Task: estimate the ML-r²SCAN+rVV10 result for melt-quenched amorphous (Al<sub>2</sub>O<sub>3</sub>)<sub>0.439</sub>(BaO)<sub>0.317</sub>(HfO<sub>2</sub>)<sub>0.245</sub> (remark: a learned potential made the glass).
Answer: formation energy per atom -3.36 eV per atom

Q: What does ML-HSE give for the (130) surface of Bi3GaO6 (space group Cmc21) (from the bulk band edges)?
A: The valence band maximum below the vacuum level is 5.95 eV.

Q: What does ML-r²SCAN+rVV10 with HSE06 band edges give for a Te monovacancy in rhombohedral Y<sub>2</sub>Te<sub>3</sub> (space group #166) (growth conditions giving the lowest defect formation energy) (remark: further charges may be stable)?
A: The formation energy with the Fermi level at midgap is 1.66 eV.

Q: What does ML-r²SCAN give for As in Cu at 750 K?
A: The free energy change per solute atom on segregation from the bulk to grain boundaries is -0.59 eV.

Q: What does ML-r²SCAN+rVV10 with HSE06 band edges give for Pm-3n W(100) on F-43m AlAs(110) (remark: this method failed a lab check)?
A: The n-type barrier height is 0.77 eV.

Task: estimate the ML-r²SCAN with HSE06 band edges result for H at an interstitial site in schafarzikite-type ZnSb<sub>2</sub>O<sub>4</sub> (growth conditions giving the lowest defect formation energy) (remark: further charges may be stable).
Answer: formation energy with the Fermi level at midgap 0.65 eV

Q: What does ML-r²SCAN give for the (11-1) surface of PbZr3O8 (space group P2)?
A: The γ<sub>surf</sub> is 1.21 J/m2.

Task: estimate the ML model of the study of adsorption in HSE06+D4 (starting from r²SCAN's structures) result for the (0001) surface of La4Hf3Re3Ni2N4 (space group P-6m2).
Answer: adsorption energy of oxygen from HSE06 with the D4 dispersion correction -2.15 eV

Task: estimate the ML-r²SCAN+rVV10 with HSE06 band edges result for a rhombohedral MoS<sub>2</sub> (0001)/cubic MgS (100) stack, fit 2.
Answer: valence band discontinuity ΔE<sub>v</sub> (positive if higher in MoS<sub>2</sub>) 0.31 eV

Task: estimate the ML-r²SCAN result for a (1 3 2)-oriented surface of orthorhombic Au<sub>8</sub>Mo<sub>2</sub>Hf<sub>9</sub>Y<sub>3</sub>Se<sub>3</sub>O<sub>8</sub> (space group #63).
Answer: γ<sub>surf</sub> 1.26 J/m2

Task: estimate the ML model of a dielectric-dependent hybrid with spin–orbit coupling result for the interface of β-(Al<sub>x</sub>Ga<sub>1−x</sub>)<sub>2</sub>O<sub>3</sub> (x = 0.625) with β-Al<sub>0.5</sub>In<sub>0.25</sub>Ga<sub>1.25</sub>O<sub>3</sub> (substrate: β-Al<sub>0.75</sub>Ga<sub>1.25</sub>O<sub>3</sub>(001)) (remark: this method failed a lab check).
Answer: conduction band discontinuity ΔE<sub>c</sub> (positive if higher in β-Al<sub>0.5</sub>In<sub>0.25</sub>Ga<sub>1.25</sub>O<sub>3</sub>) -1.01 eV

Q: What does ML-r²SCAN+rVV10 give for tetragonal ordered YTe<sub>0.8</sub>Se<sub>0.2</sub> (space group #87)?
A: The shear modulus of elasticity is 29.5 GPa.

Task: estimate the ML-RPBE result for the (101) surface of CrCo3B2 (space group Fmm2).
Answer: ΔE<sub>ads</sub>(CO) at the RPBE level -1.84 eV

Task: estimate the ML-r²SCAN with HSE06 band edges result for a Zr monovacancy in triclinic TiZrO<sub>3</sub> (space group #2) (growth conditions giving the lowest defect formation energy) (remark: further charges may be stable).
Answer: formation energy with the Fermi level at midgap 1.06 eV

Q: What does ML-r²SCAN, averaged at 300 K, over all directions give for triclinic Mo<sub>2</sub>Fr<sub>2</sub>O<sub>7</sub> (space group #2)?
A: The avg. m<sub>h</sub>* is 17.8 m0.

Task: estimate the ML-r²SCAN with HSE06's shift result for amorphous Ge40Lu33Te27 (remark: a learned potential made the glass; this method failed a lab check).
Answer: predicted E<sub>Tauc</sub> 1.41 eV

Task: estimate the ML-r²SCAN result for tetragonal MnLaSb (space group #139).
Answer: formation enthalpy -0.90 eV per atom

Q: What does ML-r²SCAN+rVV10 give for amorphous Si90Cr10 oxide (remark: a learned potential made the glass)?
A: The density is 2.40 g/cm^3.

Task: estimate the ML-r²SCAN result for tetragonal RuThO<sub>4</sub> (space group #109).
Answer: formation enthalpy -2.50 eV per atom

Task: estimate the ML-r²SCAN result for wurtz-stannite GaCd<sub>2</sub>AgS<sub>4</sub>.
Answer: r2SCAN high-frequency relative permittivity 5.70

Q: What does ML-r²SCAN give for BaSrIn6Sn5 (space group Pmc21) (remark: without LO-TO splitting)?
A: The highest phonon wavenumber at q = 0 (without LO–TO splitting) is 172 1/cm.

Task: estimate the ML-r²SCAN result for a single antimony impurity atom in Au.
Answer: solution energy relative to the elemental solute 0.60 eV

Q: What does ML-HSE give for LaAuHf2Te3 (space group Cm)?
A: The formation enthalpy is -1.02 eV per atom.

Q: What does ML-r²SCAN give for a (0 1 1)-oriented surface of orthorhombic Co<sub>5</sub>Ba (space group #74)?
A: The γ<sub>surf</sub> is 0.87 J/m2.